{"formula": "RuCr in contact with Al2O3", "xc": "ML-r2SCAN", "remark": "a learned potential made the glass", "unrelaxed work of separation [J/m²]": 2.06}
{"formula": "Y3Ba in contact with HfSiO4", "xc": "ML-r2SCAN", "remark": "a learned potential made the glass", "unrelaxed work of separation [J/m²]": 2.83}
{"formula": "crystalline W3PbC4 in contact with Al2O3", "xc": "ML-r2SCAN", "remark": "a learned potential made the glass", "unrelaxed work of separation [J/m²]": 0.75}
{"formula": "crystalline Mo3AlC4 in contact with ZrO2", "xc": "ML-r2SCAN", "remark": "a learned potential made the glass", "unrelaxed work of separation [J/m²]": 2.30}
{"formula": "Co3Nb in contact with HfO2, with 2 O/nm² at the interface", "xc": "ML-r2SCAN", "remark": "a learned potential made the glass", "unrelaxed work of separation [J/m²]": 3.08}
{"formula": "PbTi on amorphous ZrO2 with 2 O/nm² between them", "xc": "ML-r2SCAN", "remark": "a learned potential made the glass", "unrelaxed work of separation [J/m²]": 2.55}
{"formula": "crystalline ScMnN2 in contact with ZrO2, with 7 O/nm² at the interface", "xc": "ML-r2SCAN", "remark": "a learned potential made the glass", "unrelaxed work of separation [J/m²]": 3.76}
{"formula": "Tc3Ta in contact with ZrO2, with 2 O/nm² at the interface", "xc": "ML-r2SCAN", "remark": "a learned potential made the glass", "unrelaxed work of separation [J/m²]": 3.18}
{"formula": "crystalline W3Rh in contact with Al2O3, with 4.5 O/nm² at the interface", "xc": "ML-r2SCAN", "remark": "a learned potential made the glass", "unrelaxed work of separation [J/m²]": 2.05}
{"formula": "Sn3V on amorphous HfO2", "xc": "ML-r2SCAN", "remark": "a learned potential made the glass", "unrelaxed work of separation [J/m²]": 0.62}
{"formula": "GaSi3 on amorphous ZrO2 with 7 O/nm² between them", "xc": "ML-r2SCAN", "remark": "a learned potential made the glass", "unrelaxed work of separation [J/m²]": 2.91}
{"formula": "largely disordered AuHf on amorphous Al2O3 with 4.5 O/nm² between them", "xc": "ML-r2SCAN", "remark": "a learned potential made the glass", "unrelaxed work of separation [J/m²]": 3.51}
{"formula": "GaSr in contact with HfO2", "xc": "ML-r2SCAN", "remark": "a learned potential made the glass", "unrelaxed work of separation [J/m²]": 2.27}
{"formula": "Tc3Rh in contact with ZrO2", "xc": "ML-r2SCAN", "remark": "a learned potential made the glass", "unrelaxed work of separation [J/m²]": 2.46}
{"formula": "Pt3Bi on amorphous Al2O3", "xc": "ML-r2SCAN", "remark": "a learned potential made the glass", "unrelaxed work of separation [J/m²]": 0.40}
{"formula": "crystalline ZrN in contact with HfSiO4, with 2 O/nm² at the interface", "xc": "ML-r2SCAN", "remark": "a learned potential made the glass", "unrelaxed work of separation [J/m²]": 2.62}
{"formula": "crystalline Ti3HfN4 on amorphous ZrO2", "xc": "ML-r2SCAN", "remark": "a learned potential made the glass", "unrelaxed work of separation [J/m²]": 2.23}
{"formula": "TiTc in contact with ZrO2, with 4.5 O/nm² at the interface", "xc": "ML-r2SCAN", "remark": "a learned potential made the glass", "unrelaxed work of separation [J/m²]": 3.89}
{"formula": "crystalline Nb3VN4 on amorphous Al2O3 with 4.5 O/nm² between them", "xc": "ML-r2SCAN", "remark": "a learned potential made the glass", "unrelaxed work of separation [J/m²]": 3.30}
{"formula": "crystalline Mo3Ir in contact with ZrO2", "xc": "ML-r2SCAN", "remark": "a learned potential made the glass", "unrelaxed work of separation [J/m²]": 3.04}
{"formula": "AlBa on amorphous SiO2", "xc": "ML-r2SCAN", "remark": "a learned potential made the glass", "unrelaxed work of separation [J/m²]": 2.11}
{"formula": "CdPb in contact with Al2O3", "xc": "ML-r2SCAN", "remark": "a learned potential made the glass", "unrelaxed work of separation [J/m²]": 0.32}
{"formula": "Au3Ga in contact with Al2O3", "xc": "ML-r2SCAN", "remark": "a learned potential made the glass", "unrelaxed work of separation [J/m²]": 0.84}
{"formula": "crystalline TaMg on amorphous Al2O3 with 7 O/nm² between them", "xc": "ML-r2SCAN", "remark": "a learned potential made the glass", "unrelaxed work of separation [J/m²]": 2.34}
{"formula": "crystalline Ti3Mo on amorphous HfO2 with 2 O/nm² between them", "xc": "ML-r2SCAN", "remark": "a learned potential made the glass", "unrelaxed work of separation [J/m²]": 3.90}
{"formula": "largely disordered Y3Rh in contact with Al2O3", "xc": "ML-r2SCAN", "remark": "a learned potential made the glass", "unrelaxed work of separation [J/m²]": 4.11}
{"formula": "crystalline MoTiN2 on amorphous HfO2", "xc": "ML-r2SCAN", "remark": "a learned potential made the glass", "unrelaxed work of separation [J/m²]": 1.99}
{"formula": "largely disordered LuTi in contact with HfO2, with 7 O/nm² at the interface", "xc": "ML-r2SCAN", "remark": "a learned potential made the glass", "unrelaxed work of separation [J/m²]": 3.87}
{"formula": "CoZr on amorphous HfO2", "xc": "ML-r2SCAN", "remark": "a learned potential made the glass", "unrelaxed work of separation [J/m²]": 3.34}
{"formula": "crystalline HfTi in contact with HfSiO4, with 2 O/nm² at the interface", "xc": "ML-r2SCAN", "remark": "a learned potential made the glass", "unrelaxed work of separation [J/m²]": 2.91}
{"formula": "AlTl on amorphous Al2O3", "xc": "ML-r2SCAN", "remark": "a learned potential made the glass", "unrelaxed work of separation [J/m²]": 0.83}
{"formula": "TaNb in contact with HfSiO4", "xc": "ML-r2SCAN", "remark": "a learned potential made the glass", "unrelaxed work of separation [J/m²]": 2.22}